Estimated by a model fitted to DFT

Fm-3m Ni(100) on Fm-3m ErSb(100) by estimated r2SCAN+rVV10 => work of separation 2.58 J m-2
film of Y$_{2}$BiO$_{2}$ (103) on CuSe$_{2}$ (010) by estimated r2SCAN+rVV10 => work of separation 0.82 J m-2